Calculated results with some random noise added

4H-SiC, vacancy-mediated N diffusion on the C sublattice, 2+ charge state, unpaired electrons: 1 | approximate DFT-HSE06 | migration barrier in the (0 0 1) plane 4.59 eV